Machine-learning estimates, not calculations

ML-r²SCAN+rVV10 gives the cubic TiW (100) [bcc (100)]/cubic Si (100) interface (remark: this method failed a lab check: work of separation) a work of separation of 3.8 J/m².